We used a machine-learned model to estimate what the named method would give for every value below; these are not calculations or measurements. Some random noise has been added.

For the segregation energy (final minus initial energy as the dopant leaves the semiconductor interior for the best interface site) of selenium substituting for Si at the junction of VN (rock salt) and Si(110) (remark: an idealized interface), estimated DFT-r2SCAN yields about -1.0 eV.
Next is a single chlorine interstitial where Hf (hcp) meets Si(001) (remark: an idealized interface), where estimated DFT-r2SCAN puts the segregation energy (final minus initial energy as the dopant leaves the semiconductor interior for the best interface site) at about -1.7 eV.
Estimated DFT-r2SCAN predicts the energy of segregation (dopant at the optimal interface site minus dopant in the semiconductor) for a single carbon interstitial at the buried interface of Cu (fcc)-covered Si(111) (remark: an idealized interface) to be -1.79 eV.
The short answer is that the estimated DFT-r2SCAN interfacial segregation energy (energy at the preferred interface site, taking the semiconductor interior as zero) for an interstitial molybdenum atom in the interfacial region of a-Al₀.₉Mg₀.₁O₁.₄₅/SiGe(001) (remark: an idealized interface; a learned potential made the glass) is -0.17 eV.
Property: dopant segregation energy (positive if the dopant prefers the semiconductor interior to every interface site); system: a single scandium interstitial at the Ca₅Ge₃/Si(001) interface (remark: an idealized interface); estimated DFT-r2SCAN value: -1.4 eV.
The predicted segregation energy (minimum dopant energy over interface sites minus its energy within the semiconductor) for one fluorine atom in an interstitial position placed at the Pt₂Si (ThH2 type)-on-SiGe(110) interface (remark: an idealized interface), using estimated DFT-r2SCAN, is 0.15 eV.
Note on the Ga_Si substitutional defect at the interface that Si(111) forms with Os (remark: an idealized interface): best-site segregation energy (interface minus semiconductor interior) with estimated DFT-r2SCAN is -0.59 eV.
